These calculated values have been blurred a little, so none is exact

At the approximate hybrid DFT (HSE06) level, the titanium–magnesium complex (Ti_{Zr}–Mg_{Zr}) in m-zirconia (remark: the host may rearrange around Mg_Zr–Ti_Zr(+2); the host may rearrange around Mg_Zr–Ti_Zr(+1)) shows a transition level above valence band (+2/+1) of 0.55 eV. According to approximate hybrid DFT (HSE06), a complex of silicon-site vanadium and carbon-site boron in 4H-silicon carbide has a transition level above valence band (0/-1) of 2.22 eV. According to approximate hybrid DFT (HSE06), the vacancy–magnesium complex (V_{In}–Mg_{In}) in c-indium oxide has a binding energy (positive if they attract) (between neutral defects) of 1.25 eV. According to approximate hybrid DFT (HSE06), the iron–calcium complex (Fe_{Ga}–Ca_{Ga}) in beta-gallium oxide has a transition level above valence band (0/-1) of 1.28 eV. According to approximate hybrid DFT (HSE06), H migration by the interstitial mechanism in ZnTe (space group F-43m) (zinc-blende, charge -1) has a migration barrier (in all three dimensions) of 1.53 eV. At the approximate hybrid DFT (HSE06) level, the lithium–silver complex (Li_{Zn}–Ag_{Zn}) in zinc oxide shows a transition level below conduction band (0/-1) of 1.67 eV. According to approximate hybrid DFT (HSE06), C on Al's site next to F on O's site in α-Al2O3 (space group R-3c) (remark: C_Al–F_O can rearrange into a lower defect) has a transition level above valence band (+2/+1) of 4.34 eV. According to approximate hybrid DFT (HSE06), the phosphorus–oxygen complex (P_{In}–O_{P}) in indium phosphide has a binding energy (positive if they attract) (Fermi level at mid-gap) of 1.44 eV. According to approximate hybrid DFT (HSE06), the antimony–gallium complex (Sb_{Ge}–Ga_{Ge}) in rutile germanium dioxide has a binding energy (positive if they attract) (Fermi level at the valence band's top) of 0.19 eV. At the approximate hybrid DFT (HSE06) level, the selenium–selenium complex (Se_{As}–Se_{As}) in gallium arsenide shows a binding energy (positive if they attract) (between neutral defects) of -0.56 eV. At the approximate hybrid DFT (HSE06) level, the lithium–carbon complex (Li_{Al}–C_{N}) in aluminum nitride (remark: C_N–Li_Al can rearrange into a lower defect) shows a binding energy (positive if they attract) (C_N(-1) + Li_Al(-1) → C_N–Li_Al(-2)) of 0.87 eV. At the approximate DFT (r2SCAN) level, migration of the phosphorus interstitial in polar orthorhombic hafnium oxide (charge state -1) shows a migration barrier (along [1 0 0]) of 0.61 eV. At the approximate DFT (r2SCAN) level, migration of the arsenic interstitial in β-silicon nitride (charge state -1) shows a migration barrier (along [0 0 1]) of 0.8 eV. According to approximate hybrid DFT (HSE06), the hydrogen–aluminum complex (H_{i}–Al_{Ge}) in germanium has a binding energy (positive if they attract) (between neutral defects) of 1.05 eV. At the approximate hybrid DFT (HSE06) level, the fluorine–tin complex (F_{i}–Sn_{In}) in IGZO (space group P2/m, #10) (ordered alloy) (remark: Sn_In–F_i(+2) can rearrange into a lower defect; Sn_In–F_i can rearrange into a lower defect; F_i(+1) can rearrange into a lower defect; F_i can rearrange into a lower defect) shows a binding energy (positive if they attract) (Sn_In(+1) + F_i(+1) → Sn_In–F_i(+2)) of -0.19 eV. According to approximate DFT (r2SCAN), migration of the copper interstitial in rhombohedral lithium tantalate (charge state +2, unpaired electrons: 1) has a migration barrier (within the (0 0 1) plane) of 1.24 eV.